Machine-learning estimates, not calculations

[ML-estimated HSE06] bixbyite In2O3, one Cl atom in an interstitial position and the Ca-on-In substitution side by side: binding energy (positive if they attract) (Ca_In(-1) + Cl_i(+1) → Ca_In–Cl_i(0)) = 0.81 eV
[surrogate HSE06] m-ZrO2, Sb on Zr's site next to Ta on Zr's site: binding energy (positive if they attract) (Fermi level at the host's own trapped hole's level) = -0.08 eV
[ML-HSE06] crystalline InGaZnO4, with Ga and Zn ordered in rows, complex of Na replacing an In atom and a missing In atom: stabilization energy of the pair in Na_In(-2) + v_In(-2) → Na_In–v_In(-4) = -0.91 eV
[estimated HSE06] α-quartz SiO2, Cd on Si's site next to interstitial N: binding energy (positive if they attract) (Cd_Si(-1) + N_i(+1) → Cd_Si–N_i(0)) = 3.01 eV
[estimated HSE06] wurtzite ZnO (space group P63mc), Ti substituting for Zn directly beside substitutional Mg on the Zn site: binding energy when E_F lies at the valence band's top = 0.03 eV
[surrogate HSE06] wurtzite AlN (space group P63mc), nearest-neighbour pair of one Cr atom in an interstitial position and As substituting for N: binding energy (positive if they attract) (Fermi level at the conduction band's bottom) = 0.67 eV
[ML-HSE06] monoclinic HfO2 (space group P21/c), iodine on the oxygen site paired with a H_i interstitial: binding energy (positive if they attract) (I_O(+7) + H_i(+1) → I_O–H_i(+8)) = -1.09 eV
[ML-predicted HSE06] zinc-blende InP, one Ti atom in place of a host In atom and the Na-on-In substitution side by side: complex binding energy for total charge 0 = 0.5 eV
[surrogate HSE06] 3C-SiC (space group F-43m), Cl on C's site next to Cl on C's site: binding energy, neutral complex from neutral partners = 0.45 eV
[ML-HSE06] cubic diamond (C), one O atom in place of a host C atom next to the Ti-on-C substitution: pair binding energy for a Fermi level at mid-gap = 3.63 eV
[estimated HSE06] SiGe, ordered as zinc blende (the real alloy is random), single N atom replacing Si adjacent to the Na_i defect: defect-pair binding energy for N_Si(-1) + Na_i(+1) → N_Si–Na_i(0) = 0.94 eV
[ML-estimated HSE06] quartz-type GeO2, Nb_Ge-V_O pair: energy released by the reaction Nb_Ge(0) + v_O(0) → Nb_Ge–v_O(0) = 0.32 eV